Task: estimate the ML-r2SCAN+rVV10 result for Al (111)/KCl (110) (remark: this method failed a lab check).
Answer: work of adhesion (limited to the metal's work of cohesion) 0.318 J/m2

Task: estimate the ML-r2SCAN+rVV10 result for Pd(001) on KMgF3(110) (cubic perovskite structure) (remark: this method failed a lab check).
Answer: work of adhesion (limited to the metal's work of cohesion) 0.62 J/m2

Q: What does ML-r2SCAN+rVV10 give for TiN (001)/TaSi$_{2}$ (11−21) (remark: this method failed a lab check)?
A: The work of adhesion (limited to the metal's work of cohesion) is 2.07 J/m2.

Q: What does ML-r2SCAN+rVV10 give for Ir (001)/VSi-ended V$_{3}$Si (001) (remark: this method failed a lab check)?
A: The work of adhesion (limited to the metal's work of cohesion) is 5.9 J/m2.

Task: estimate the ML-r2SCAN+rVV10 result for Ca (001)/BaO-ended BaTiO$_{3}$ (001) (remark: this method failed a lab check).
Answer: work of adhesion (limited to the metal's work of cohesion) 0.79 J/m2

Task: estimate the ML-r2SCAN+rVV10 result for Pd (001)/ZrSi$_{2}$ (001) (remark: this method failed a lab check).
Answer: work of adhesion (limited to the metal's work of cohesion) 4.14 J/m2

Q: What does ML-r2SCAN+rVV10 give for Ga (010)/PdCoO$_{2}$ (01−12) (remark: this method failed a lab check)?
A: The work of adhesion (limited to the metal's work of cohesion) is 1.98 J/m2.

Task: estimate the ML-r2SCAN+rVV10 result for Pb(111) on CeO2(110) (fluorite structure) (remark: this method failed a lab check).
Answer: work of adhesion (limited to the metal's work of cohesion) 0.81 J/m2

Task: estimate the ML-r2SCAN+rVV10 result for Pd (111)/rock salt-type TaN (001) (remark: this method failed a lab check).
Answer: work of adhesion (limited to the metal's work of cohesion) 3.80 J/m2

Task: estimate the ML-r2SCAN+rVV10 result for Cu (111)/AlF$_{3}$ (10−10) (remark: this method failed a lab check).
Answer: work of adhesion (limited to the metal's work of cohesion) 0.277 J/m2

Q: What does ML-r2SCAN+rVV10 give for Al$_{3}$Sc (111)/SrVO$_{3}$ (110) (remark: this method failed a lab check)?
A: The work of adhesion (limited to the metal's work of cohesion) is 1.51 J/m2.

Task: estimate the ML-r2SCAN+rVV10 result for CuZn(110) on TaSi2(0001) (C40 structure) (remark: this method failed a lab check).
Answer: work of adhesion (limited to the metal's work of cohesion) 3.28 J/m2

Task: estimate the ML-r2SCAN+rVV10 result for In(101) on ReB2(10−10) (rhenium diboride structure) (remark: this method failed a lab check).
Answer: work of adhesion (limited to the metal's work of cohesion) 1.04 J/m2

Q: What does ML-r2SCAN+rVV10 give for Cu (001)/SrO (110) (remark: this method failed a lab check)?
A: The work of adhesion (limited to the metal's work of cohesion) is 1.35 J/m2.

Task: estimate the ML-r2SCAN+rVV10 result for Rh(001) on Si-ended V3Si(111) (A15 structure) (remark: this method failed a lab check).
Answer: work of adhesion (limited to the metal's work of cohesion) 5.5 J/m2

Q: What does ML-r2SCAN+rVV10 give for K(110) on Sr2TiO4(001) (K2NiF4 structure) (remark: this method failed a lab check)?
A: The work of adhesion (limited to the metal's work of cohesion) is 0.259 J/m2.

Task: estimate the ML-r2SCAN+rVV10 result for CoAl(110) on Li3PO4(110) (lithiophosphate structure) (remark: this method failed a lab check).
Answer: work of adhesion (limited to the metal's work of cohesion) 0.50 J/m2

Q: What does ML-r2SCAN+rVV10 give for K(110) on CaF2(111) (fluorite structure) (remark: this method failed a lab check)?
A: The work of adhesion (limited to the metal's work of cohesion) is 0.189 J/m2.

Task: estimate the ML-r2SCAN+rVV10 result for Pb(111) on BaWO4(101) (scheelite structure) (remark: this method failed a lab check).
Answer: work of adhesion (limited to the metal's work of cohesion) 0.322 J/m2

Task: estimate the ML-r2SCAN+rVV10 result for Au (001)/Li$_{2}$CO$_{3}$ (001) (remark: this method failed a lab check).
Answer: work of adhesion (limited to the metal's work of cohesion) 0.428 J/m2

Q: What does ML-r2SCAN+rVV10 give for K(110) on Ta2O5(111) (B-type pentoxide structure) (remark: this method failed a lab check)?
A: The work of adhesion (limited to the metal's work of cohesion) is 0.275 J/m2.

Q: What does ML-r2SCAN+rVV10 give for Zr (0001)/ε-TaN-type TaN (10−11) (remark: this method failed a lab check)?
A: The work of adhesion (limited to the metal's work of cohesion) is 4.07 J/m2.

Task: estimate the ML-r2SCAN+rVV10 result for Os (0001)/Li$_{2}$O (110) (remark: this method failed a lab check).
Answer: work of adhesion (limited to the metal's work of cohesion) 1.26 J/m2

Task: estimate the ML-r2SCAN+rVV10 result for Pt (111)/Sb$_{2}$O$_{3}$ (100) (remark: this method failed a lab check).
Answer: work of adhesion (limited to the metal's work of cohesion) 0.89 J/m2

Task: estimate the ML-r2SCAN+rVV10 result for Au (001)/Ti-ended Ti$_{3}$SiC$_{2}$ (0001) (remark: this method failed a lab check).
Answer: work of adhesion (limited to the metal's work of cohesion) 2.78 J/m2

Q: What does ML-r2SCAN+rVV10 give for Sn(100) on BaO-ended BaTiO3(001) (cubic perovskite structure) (remark: this method failed a lab check)?
A: The work of adhesion (limited to the metal's work of cohesion) is 0.51 J/m2.

Task: estimate the ML-r2SCAN+rVV10 result for Rh (001)/RuSi (110) (remark: this method failed a lab check).
Answer: work of adhesion (limited to the metal's work of cohesion) 5.1 J/m2

Q: What does ML-r2SCAN+rVV10 give for Ir (111)/NiSi (011) (remark: this method failed a lab check)?
A: The work of adhesion (limited to the metal's work of cohesion) is 3.99 J/m2.

Task: estimate the ML-r2SCAN+rVV10 result for Tl(0001) on Mo-ended Mo2B(001) (CuAl2 structure) (remark: this method failed a lab check).
Answer: work of adhesion (limited to the metal's work of cohesion) 0.94 J/m2

Task: estimate the ML-r2SCAN+rVV10 result for Na(110) on LiCl(001) (rock salt structure) (remark: this method failed a lab check).
Answer: work of adhesion (limited to the metal's work of cohesion) 0.189 J/m2

Task: estimate the ML-r2SCAN+rVV10 result for Hf (0001)/CaWO$_{4}$ (112) (remark: this method failed a lab check).
Answer: work of adhesion (limited to the metal's work of cohesion) 1.90 J/m2

Task: estimate the ML-r2SCAN+rVV10 result for NiAl (110)/Ta$_{3}$N$_{5}$ (110) (remark: this method failed a lab check).
Answer: work of adhesion (limited to the metal's work of cohesion) 1.48 J/m2